These calculated values have been blurred a little, so none is exact

When Ge substituting for Al next to the Hf_Al substitutional defect in α-Al2O3 in R-3c is calculated with approximate HSE06, the ε(+2/0) above the valence band maximum is 4.38 eV.

We ran approximate HSE06 on substitutional Ga on the Ti sublattice in rutile (TiO2) (remark: sensitive to the host's soft mode) and found that its ε(+1/0) − E_V is 0.31 eV.